Estimates, from a fitted model

Each compound, then its ML-estimated elastic constant c44 [GPa]
K0.02Rb0.98CdF3: 20.0
H15C12Br4: 3.06
Nb3.52Ge0.48 (space group Pm-3n, #223): 69
SSb: 24.2
In0.48Al0.32Co6.32Mo0.88: 115
GdO: 72
Al3BrH3KO9: 29.6
V0.59Cr0.41: 45.4